Machine-learning estimates, not calculations

ZnSe, vacancy-assisted diffusion of substitutional beryllium on zinc sites, q = -2 / surrogate DFT (r2SCAN) / migration barrier 1.49 eV